| Crystal | Symmetry | Case | Functional | Remark | Result |
|---|---|---|---|---|---|
| CaTi2O5 | Pnma | - | ML-HSE06 | - | predicted E_gap 4.79 eV |
| Pa2Sn5Ge | P4/mmm, #123 | - | ML-r2SCAN | - | formation energy from the elements -0.24 eV atom⁻¹ |
| Na3Ba2TaO6 | Fddd, #70 | - | ML-r2SCAN | - | shear elastic modulus 38.1 GPa |
| BaSrAg2Te2F2 | P4mm | Cd on Ag's site | ML-HSE06 | further charges may be stable | (1-/0) acceptor level above the valence band 2.04 eV |
| Ba4PTe2F | Cmcm, #63 | - | ML-r²SCAN+rVV10 | - | predicted E_gap 1.31 eV |
| La2Y2O5 | R-3m, #166 | (0001) surface | ML-RPBE | - | N adsorption energy (RPBE) -0.81 eV |
| K4SnSb2F14 | P-1 | - | ML-r²SCAN, quasi-harmonic to first order | - | average linear CTE at room temperature (r2SCAN) 28.4 ppm/°C |
| YZrSi | P4/nmm, #129 | pair of Zr_Si and Si_Zr antisite defects, charge: 0 | ML-r2SCAN | - | E_f (close antisite pair) 3.20 eV |
| Mg2P2Se6 | R-3, #148 | N_Se defect | ML-DD-RSH-CAM | further charges may be stable | (1-/0) acceptor level above the valence band 0.74 eV |
| Mo(110)/WO3(010) | - | - | ML-r²SCAN+rVV10 | this method failed a lab check | interfacial work of separation 1.85 J/m^2 |
| tetragonal Cs2HgO2(001) grown on tetragonal InGaSb2(100) [zincblende (110)] | - | - | ML-r²SCAN+rVV10 with HSE06 band edges | - | valence band lineup (Cs2HgO2 measured from InGaSb2) -0.28 eV |
| LiBa2Ni2N3 | C2/c, #15 | (131) surface | ML-r2SCAN | - | VBM depth below vacuum 2.47 eV |
| crystalline W3Sc/a-HfO2 interface | - | - | ML-r2SCAN | a learned potential made the glass; this method failed a lab check | effective work function 3.72 eV |
| Mg2Au/CdZnTe2(001) contact | - | - | ML-r²SCAN with HSE06 band edges | this method failed a lab check | electron Schottky barrier 0.38 eV |
| cubic VH2(111) on an orthorhombic Y3GaO6(110) substrate | - | - | ML-r²SCAN+rVV10 with HSE06 band edges | this method failed a lab check | electron Schottky barrier 2.14 eV |
| rhombohedral CsGeI3(11-20) grown on zinc-blende ZnTe(110) | - | - | ML-r²SCAN+rVV10 with HSE06 band edges | - | valence band lineup (CsGeI3 measured from ZnTe) -0.28 eV |
| Sc2VBi3SbTe10 | P-1, #2 | - | ML-r²SCAN+rVV10 | without LO-TO splitting | top zone-centre optical mode 221 cm^-1 |
| MgCu2 on N-terminated diamond(001) | - | - | ML-r²SCAN with HSE06 band edges | this method failed a lab check | electron Schottky barrier 3.42 eV |
| Al3Sc(111)/LiYF4(101) | - | - | ML-r²SCAN+rVV10 | this method failed a lab check | interfacial work of separation 0.51 J/m^2 |
| TaPd3 on Ge(001) | - | - | ML-r²SCAN with HSE06 band edges | this method failed a lab check | electron Schottky barrier 0.58 eV |
| Sr(111)/NaTaO3(010) | - | - | ML-r²SCAN+rVV10 | this method failed a lab check | interfacial work of separation 1.05 J/m^2 |
| amorphous Hf44Lu35Mg14Ni7 oxide | - | - | ML-r²SCAN+rVV10 | a learned potential made the glass | material density 8.68 g/cm^3 |
| SrSn0.75Ti0.25O3/K0.5Ag0.5TaO3 on PbSn0.5Ti0.5O3(001) | - | - | an ML model of a dielectric-dependent hybrid + spin-orbit coupling | this method failed a lab check | valence band lineup (SrSn0.75Ti0.25O3 measured from K0.5Ag0.5TaO3) -0.55 eV |
| rhombohedral IrF3(10-14) grown on orthorhombic TiSi(001), fit 3 | - | - | ML-r²SCAN+rVV10 | this method failed a lab check | interfacial work of separation 3.61 J/m^2 |